Estimates from a network trained on simulations (not first-principles results).

* a-YTaOx (Y:Ta = 68:32): ML-r2SCAN with HSE06's shift (remark: a learned potential made the glass; this method failed a lab check) predicted Tauc gap 5.08 eV
* a-(SiO₂)₀.₉₁₃(Al₂O₃)₀.₀₈₇: ML-r2SCAN with HSE06's shift (remark: a learned potential made the glass; this method failed a lab check) predicted Tauc gap 7.14 eV
* amorphous Zr76Sc24 oxynitride with 79% N: ML-r2SCAN with HSE06's shift (remark: a learned potential made the glass; this method failed a lab check) predicted Tauc gap 2.71 eV
* amorphous Si51Y43P6 oxide: ML-r2SCAN with HSE06's shift (remark: a learned potential made the glass; this method failed a lab check) predicted Tauc gap 6.47 eV
* amorphous Se66La34 oxide: ML-r2SCAN with HSE06's shift (remark: a learned potential made the glass; this method failed a lab check) predicted Tauc gap 4.81 eV
* amorphous Si54Al22B15Ca9 oxynitride with 18% N: ML-r2SCAN with HSE06's shift (remark: a learned potential made the glass; this method failed a lab check) predicted Tauc gap 5.89 eV
* a-Ge₄Te₁₀S₈₆: ML-r2SCAN with HSE06's shift (remark: a learned potential made the glass; this method failed a lab check) predicted Tauc gap 1.78 eV
* a-Ge₃₇As₂₆Se₃₇: ML-r2SCAN with HSE06's shift (remark: a learned potential made the glass; this method failed a lab check) predicted Tauc gap 0.85 eV
* Zn₂₅Ga₂₃Ti₁₈Si₃₄ metallic glass: ML-r2SCAN with HSE06's shift (remark: a learned potential made the glass; this method failed a lab check) predicted Tauc gap 2.16 eV
* a-(HfO₂)₀.₆₇₈(Ta₂O₅)₀.₁₃(SiO₂)₀.₁₉₂: ML-r2SCAN with HSE06's shift (remark: a learned potential made the glass; this method failed a lab check) predicted Tauc gap 5.08 eV
* a-Al₀.₉₃Hf₀.₀₇O₁.₀₂₃N₀.₃₄₁: ML-r2SCAN with HSE06's shift (remark: a learned potential made the glass; this method failed a lab check) predicted Tauc gap 4.71 eV
* a-Si₀.₄₈Al₀.₃₄Ca₀.₁₈O₀.₄₀₈N₀.₈₂₈: ML-r2SCAN with HSE06's shift (remark: a learned potential made the glass; this method failed a lab check) predicted Tauc gap 4.63 eV